At the ML-r2SCAN level, the (100) facet of orthorhombic In2VO5 [Pnma, No. 62] shows a surface energy of 0.99 J/m².